- Fm-3m Al(111) on I4/mmm Ba2PbO4(001): ML-r2SCAN+rVV10 (remark: this method failed a lab check) interface separation energy 2.13 J/m^2
- PbMg2Cl6 (P-31m): ML-r²SCAN formation enthalpy -1.93 eV atom⁻¹
- CsSc2Sb5O16 (Pc): ML-r2SCAN+U mh 6.3 m_0
- K3PaS4 (11-20) surface (R3c): ML-r2SCAN+rVV10 E_vac − E_VBM 4.03 eV
- Tl3PbI5 (P212121): ML-HSE06 estimated band gap 3.07 eV
- Nb5Al2Sb (112) surface (I4/mcm): ML-r²SCAN surface energy γ 2.15 J/m^2
- P-3c1 Mg4Nb2O9(0001) on C2/m Al2O3(100), fit 2: ML-r2SCAN+rVV10 (remark: this method failed a lab check) interface separation energy 0.89 J/m^2
- FrReO4 (100) surface (Pnma): ML-r2SCAN+rVV10 surface energy γ 0.27 J/m^2
- Fe5Si3 contact to Si (001): ML-r2SCAN with HSE06 band edges (remark: this method failed a lab check) n-type Schottky barrier 0.57 eV
- GaYO3 (110) surface (C2/c): ML-r²SCAN surface energy γ 1.14 J/m^2
- full-Heusler Pd2HfGa (100) surface: ML-r²SCAN workfunction 4.40 eV
- amorphous B71Ni17Ca12 oxide: ML-r2SCAN+rVV10 (remark: a learned potential made the glass) modulus of elasticity 52.7 GPa